These calculated values have been blurred a little, so none is exact.

We report the approximate HSE06 complex binding energy for C_{O}[3+] + Mg_{Hf}[2−] → (C_{O}–Mg_{Hf})[+] (isolated defects minus complex) for C at the O position neighboring Mg at the Hf position (C_{O}–Mg_{Hf}) in baddeleyite-type HfO2 as 2.5 eV.
According to approximate r2SCAN+rVV10 with HSE06 band edges, the VBM of the film relative to the substrate for the beryllium diphosphide (11-1)/cubic hafnium oxide (111) interface equals 2.7 eV.
For As at the Si position neighboring S at the O position (As_{Si}–S_{O}) in α-quartz SiO2, the approximate HSE06 complex binding energy for As_{Si}[−] + S_{O}[0] → (As_{Si}–S_{O})[−] (isolated defects minus complex) is 1.19 eV.
For the complex binding energy for Si_{N}[−] + H_{i}[+] → (Si_{N}–H_{i})[0] (isolated defects minus complex) of a Si-on-N antisite neighboring H at an interstitial site (Si_{N}–H_{i}) in β-Si3N4, approximate HSE06 yields 2.3 eV.
